| Compound | Method | Remark | p-type Schottky barrier height [eV] |
|---|---|---|---|
| monoclinic Ta2Te3(20-1) deposited on cubic PbS(100), fit 2 | ML-r2SCAN+rVV10 with HSE06 band edges | this method failed a lab check | -0.08 |
| TaN(11-20) [P-62m] deposited on monoclinic Y2SiO5(10-1) | ML-r2SCAN+rVV10 with HSE06 band edges | this method failed a lab check | 3.25 |
| orthorhombic BaPd(010) deposited on hexagonal SrIn2P2(0001) | ML-r2SCAN+rVV10 with HSE06 band edges | this method failed a lab check | 0.18 |
| fcc Cu(111) deposited on PbFCl-type BaHCl(001) | ML-r2SCAN+rVV10 with HSE06 band edges | this method failed a lab check | 2.57 |